These calculated values have been blurred a little, so none is exact.

Within approximate r2SCAN (VASP, unrelaxed, k points: 3), the segregation energy E_seg from the bulk for wide sample 1 of the contact of amorphous Ti0.50Si0.50 on silicon with Si replaced by B at plane 3, site 1 (4 Si neighbours) comes to -0.93 eV.
The approximate r2SCAN (VASP, unrelaxed, k points: 2) segregation energy E_seg from the bulk for sample 1 of Si0.5Ge0.5 contacted by amorphous Ti0.62(Si,Ge)0.38 with the Si atom at site 2 of plane 3 (adjacent to 2 Ge and 2 Si) replaced by B is -0.37 eV.
When P for Si in plane 1 (site 3, with 2 Ni and 2 Si as neighbours) at a contact of amorphous Ni0.50Si0.50 on Si, sample 2 is treated with approximate HSE06 (VASP, unrelaxed, k points: 2), the segregation energy E_seg from the bulk is -0.64 eV.
For As in a void of the film (site 3, with 3 Ti, 2 Ge and 2 Si as neighbours) at a contact of amorphous Ti0.50(Si,Ge)0.50 on Si0.5Ge0.5, sample 17, approximate r2SCAN (VASP, relaxed, force limit: 0.01) gives the segregation energy E_seg from the bulk as about -0.63 eV.
Turning to the carbon impurity occupying germanium site 2 in plane 2, surrounded by 4 Ge, at an amorphous Ti0.50Ge0.50 contact on germanium (sample 1), the approximate r2SCAN (VASP, relaxed) segregation energy E_seg from the bulk amounts to about -0.16 eV.
The approximate r2SCAN (VASP, relaxed) result for the segregation energy E_seg from the bulk of C substituting for Si on the film side of the a-Ti0.50(Si,Ge)0.50/Si0.5Ge0.5 contact (site 1, coordinated to 1 Ti, 1 Ge and 3 Si, sample 12) is 0.0 eV.
Checked the approximate HSE06+SOC segregation energy E_seg from the bulk for B for Si in plane 3 (site 2, with 4 Si as neighbours) at a contact of amorphous Ti0.33Si0.67 on Si, sample 3 and got -0.8 eV.
